Machine-learning estimates, not calculations

Q: What does ML-predicted HSE06 give for a complex of silicon in place of one indium atom and yttrium replacing an indium atom in InGaZnO4 (space group P2/m) (an ordered alloy)?
A: The equilibrium binding energy at mid-gap is 0.2 eV.

Task: estimate the estimated HSE06 result for the Pd_Si-Ni_i pair in diamond cubic Si (space group Fd-3m).
Answer: binding energy (positive if they attract) (Pd_Si(-1) + Ni_i(0) → Pd_Si–Ni_i(-1)) 0.53 eV

Task: estimate the ML-predicted HSE06 result for Y substituting for Hf beside a S atom occupying an O site in monoclinic HfO2 (remark: shallow levels aren't counted).
Answer: ε(+1/-1) − E_V 2.29 eV

Q: What does ML-HSE06 give for a nearest-neighbor pair of a N atom occupying a B site and F at a N site in bulk hexagonal BN?
A: The association energy for F_N(+1) + N_B(0) → F_N–N_B(+1) is 3.35 eV.

Q: What does ML-estimated HSE06 give for tungsten substituting for hafnium paired with a V_Hf vacancy in hafnon, HfSiO4 (remark: shallow levels aren't counted)?
A: The -5/-6 ionization level above the VBM is 7.21 eV.

Q: What does surrogate HSE06 give for a nearest-neighbor pair of an extra, interstitial nitrogen atom and boron in place of one silicon atom in zinc-blende SiGe (an ordered alloy)?
A: The pair binding energy for a Fermi level at the conduction band's bottom is -0.11 eV.

Task: estimate the ML-estimated HSE06 result for La substituting for In and one Y atom in place of a host In atom on neighbouring sites in zinc-blende InP.
Answer: binding energy (positive if they attract) (Fermi level at the valence band's top) -0.04 eV

Q: What does surrogate HSE06 give for a Be atom occupying a C site next to O replacing a C atom in 4H-SiC?
A: The binding energy of the -2 complex is 0.85 eV.

Task: estimate the surrogate HSE06 result for C at a site normally held by Zr adjacent to the V_O defect in monoclinic ZrO2 (space group P21/c).
Answer: energy lowering upon pairing, C_Zr(0) + v_O(+2) → C_Zr–v_O(+2) 1.45 eV

Task: estimate the surrogate HSE06 result for a single Mn atom replacing Ga with the Se-on-N substitution as its nearest neighbour in wurtzite GaN.
Answer: charge-conserving binding energy for Mn_Ga(0) + Se_N(+1) → Mn_Ga–Se_N(+1) 0.56 eV

Q: What does ML-estimated r2SCAN give for F_As bound to a nearest-neighbour As vacancy with charge +1 in InGaAs2 (space group P-4m2) (ordered zinc-blende)?
A: The kinetic barrier to long-range diffusion is 2.37 eV.

Task: estimate the ML-predicted HSE06 result for the first-neighbour pair formed by one Ge atom in place of a host Al atom and the Mo-on-Al substitution in sapphire (Al2O3) (remark: shallow levels aren't counted).
Answer: energy of the +1/-1 transition below the conduction band bottom 2.68 eV

Q: What does estimated HSE06 give for interstitial Fe next to Hf occupying one Zn site in zinc-blende ZnS (space group F-43m)?
A: The binding energy (Fermi level at mid-gap) is -0.25 eV.

Q: What does ML-estimated HSE06 give for Te on O's site next to a vacancy of Si in alpha-quartz SiO2 (remark: shallow levels aren't counted)?
A: The 0/-1 transition level relative to the CBM (downward) is 2.64 eV.

Task: estimate the surrogate HSE06 result for substitutional Fe on the W site as a nearest neighbour of Sn on the W sublattice in bulk 2H-WSe2.
Answer: binding energy with the Fermi level at the conduction band's bottom -0.84 eV

Task: estimate the ML-predicted HSE06 result for one Li atom in an interstitial position as a nearest neighbour of Ca occupying one In site in bixbyite In2O3.
Answer: binding energy when E_F lies at mid-gap 0.56 eV

Task: estimate the ML-r2SCAN result for diffusing Sn interstitials with charge 0 in ZnSe (zinc-blende).
Answer: activation energy for migration 0.71 eV

Q: What does surrogate HSE06 give for substitutional Ge on the Hf site adjacent to a single C atom replacing O in HfZrO4 (space group Pc) (an ordered alloy)?
A: The fixed-charge binding energy for C_O(-2) + Ge_Hf(0) → C_O–Ge_Hf(-2) is 1.3 eV.

Task: estimate the ML-predicted HSE06 result for a complex of Mo substituting for Ga and interstitial N in beta-Ga2O3 (space group C2/m).
Answer: binding energy, neutral complex from neutral partners 1.42 eV

Task: estimate the estimated HSE06 result for substitutional arsenic on the germanium sublattice paired with a lithium interstitial in Ge-I (remark: shallow levels aren't counted).
Answer: +2/0 charge-state transition energy above the VBM 0.56 eV

Q: What does ML-estimated HSE06 give for a complex of P replacing a Ge atom and Zr at a Ge site in alpha-quartz GeO2 (remark: shallow levels aren't counted)?
A: The +1/-1 level relative to the VBM is 4.97 eV.

Q: What does estimated HSE06 give for a complex of Cu at a Zn site and Sr at a Zn site in wurtzite ZnO (space group P63mc) (remark: shallow levels aren't counted)?
A: The transition level below conduction band (+1/0) is 2.3 eV.

Task: estimate the surrogate HSE06 result for Fe on Zr's site next to Li on Si's site in ZrSiO4 (space group I41/amd).
Answer: reaction energy gain for Fe_Zr(0) + Li_Si(0) → Fe_Zr–Li_Si(0) 1.08 eV

Task: estimate the surrogate HSE06 result for gallium substituting for aluminum paired with manganese in place of one lanthanum atom in rhombohedral LaAlO3 (remark: shallow levels aren't counted).
Answer: thermodynamic charge transition level (-1/-2) from the valence band 4.84 eV

Q: What does ML-predicted r2SCAN give for the Ru_C–V_C complex [+1] in C (diamond-cubic)?
A: The energy barrier for diffusion (excluding formation) is 7.12 eV.

Q: What does ML-HSE06 give for Ag in place of one Si atom next to an O_N substitution in sinoite (Si2N2O) (remark: shallow levels aren't counted)?
A: The ε(+1/0) referenced to the valence band edge is 0.4 eV.